Surrogate-model predictions

Within ML-predicted HSE06, a complex of one B atom in place of a host Hf atom and Zr occupying one Hf site at nearest-neighbour separation in monoclinic HfO2 is found to have a binding energy (positive if they attract) (B_Hf(-1) + Zr_Hf(0) → B_Hf–Zr_Hf(-1)) of 0.09 eV. Within ML-estimated HSE06, a W atom occupying a Zr site next to a N_i interstitial in m-ZrO2 is found to have a fixed-charge binding energy (q = +3) of 0.03 eV.